non-crystalline Si$_{0.46}$Ga$_{0.44}$Ti$_{0.1}$O$_{1.78}$; an ML model of a learned potential; density 3.04 g/cm³
amorphous Al50Si23Y18Ta9 oxide; an ML model of a learned potential; density 3.76 g/cm³
non-crystalline Si$_{0.47}$Mg$_{0.37}$Al$_{0.1}$Ti$_{0.06}$O$_{1.58}$; an ML model of a learned potential; density 2.60 g/cm³
non-crystalline silicon tantalum scandium oxynitride (Ta/(Si+Ta+Sc) = 0.26, Sc/(Si+Ta+Sc) = 0.14, N/(N+O) = 0.23); an ML model of a learned potential; density 4.13 g/cm³